Learned estimates of DFT results for known or invented materials:

strontium ruthenium arsenide (SrRu4As12) (space group P6_3/mmc), (10-12)-oriented surface; ML-r2SCAN; work function 4.5 eV
lutetium osmium silicide (LuOs2Si2) (space group I4/mmm), (001)-oriented surface; ML-r2SCAN; work function 2.8 eV
thallium lanthanum sulfide (TlLa5S8) (space group I-4), (100)-oriented surface; ML-r2SCAN; surface energy 0.7 J/m2
a-BeO1.29Ti0.14–InP interface; ML-r2SCAN with hybrid band edges (remark: a learned potential made the glass; this method failed a lab check); electron barrier 2.6 eV